{"compound": "orthorhombic VZr₂Hf₂", "space_group": "Cmcm", "method": "ML-DFT-r2SCAN", "cohesive energy (E_coh) [eV atom⁻¹]": 5.74}
{"compound": "orthorhombic HgGa₃O₄", "space_group": "Cmce", "method": "ML-DD-r2SCANH with spin-orbit coupling", "minimum direct energy gap less the fundamental gap with the dielectric-dependent hybrid DD-r²SCANH [eV]": 0.141}
{"compound": "trigonal MnNiSrSi", "space_group": "P-3m1", "method": "ML-DFT-r2SCAN", "spectral reflectance R(λ) at 650 nm [%]": 47.4}
{"compound": "trigonal Zn₂Pt₂ScLa", "space_group": "P-3m1", "method": "ML-DFT-r2SCAN", "spectral reflectance R(λ) at 450 nm [%]": 45.0}
{"compound": "tetragonal BiCuSr₂O₃Se", "space_group": "P4/nmm", "method": "ML-DFT-r2SCAN", "ΔE to next CB (same spin) [eV]": 0.19}
{"compound": "rhombohedral Ni₂La₃", "space_group": "R-3c", "method": "ML-DFT-r2SCAN", "root mean square (RMS) electron velocity on the Fermi surface [×10⁵ m/s]": 2.75}
{"compound": "trigonal AlGa₃O₃", "space_group": "P-3", "method": "ML-r2SCAN+rVV10", "average speed of sound [km/s]": 3.44}
{"compound": "orthorhombic CuSrCaO₃", "space_group": "Imm2", "method": "ML-DFT-r2SCAN", "average speed of sound [km/s]": 4.00}